Surrogate-model predictions

* Sr4P2O(001) (I4/mmm) on a Rb2ZnCl4(001) (Pnma) substrate: estimated r2SCAN+rVV10 ideal work of separation 0.4 J/m^2
* Ca(100) (Fm-3m) on a PtSb(10-10) (P6_3/mmc) substrate: estimated r2SCAN+rVV10 ideal work of separation 2 J/m^2
* P6/mmm HfB2(10-11) on Pnnm CaBr2(110): estimated r2SCAN+rVV10 (remark: this method failed a lab check: work of separation) ideal work of separation 0.5 J/m^2
* HfH2(101) (I4/mmm) on a Ta3B2(110) (P4/mbm) substrate: estimated r2SCAN+rVV10 ideal work of separation 3.9 J/m^2